Machine-learning estimates, not calculations

{"formula": "FeNi3(111) (Pm-3m) on top of LaPt2(111) (Fd-3m)", "xc": "ML-predicted r2SCAN+rVV10", "work of separation [J/m²]": 3.2}
{"formula": "Au(111) (Fm-3m) on top of Bi2Te3(0001) (R-3m)", "xc": "ML-predicted r2SCAN+rVV10", "remark": "this method failed a lab check: work of separation", "work of separation [J/m²]": 0.7}
{"formula": "TmAu(110) (Pm-3m) on top of TiSi(001) (Pnma)", "xc": "ML-predicted r2SCAN+rVV10", "work of separation [J/m²]": 2.4}
{"formula": "ZrH2(101) (I4/mmm) on top of SrMg2Bi2(10-11) (P-3m1)", "xc": "ML-predicted r2SCAN+rVV10", "remark": "this method failed a lab check: work of separation", "work of separation [J/m²]": 0.9}
{"formula": "ScF3(110) (Pm-3m) on top of Bi2In4S9(001) (P21/m)", "xc": "ML-predicted r2SCAN+rVV10", "work of separation [J/m²]": 0.9}
{"formula": "CaCN2(01-12) (R-3m) on top of SnTe(100) (Fm-3m)", "xc": "ML-predicted r2SCAN+rVV10", "work of separation [J/m²]": 0.4}
{"formula": "BaTiF6(11-20) (R-3m) on top of CdCN2(01-12) (R-3m)", "xc": "ML-predicted r2SCAN+rVV10", "work of separation [J/m²]": 0.4}
{"formula": "Pnnm FeAs2(010) on P63mc ZnO(11-20)", "xc": "ML-predicted r2SCAN+rVV10", "work of separation [J/m²]": 1}
{"formula": "La(0001) (P63/mmc) on top of ErMg(100) (Pm-3m)", "xc": "ML-predicted r2SCAN+rVV10", "work of separation [J/m²]": 1.9}
{"formula": "SrMoO3(110)–Sb(0001) interface", "xc": "ML-predicted r2SCAN+rVV10", "remark": "this method has passed no lab check, and failed one on pairs that react", "work of separation [J/m²]": 0.5}
{"formula": "Pm-3m MgPd(100) on I4/mmm SrO2(001)", "xc": "ML-predicted r2SCAN+rVV10", "remark": "this method failed a lab check: work of separation", "work of separation [J/m²]": 5}
{"formula": "Hf2Ge(101) (I4/mcm) on top of YMg(110) (Pm-3m)", "xc": "ML-predicted r2SCAN+rVV10", "work of separation [J/m²]": 2.4}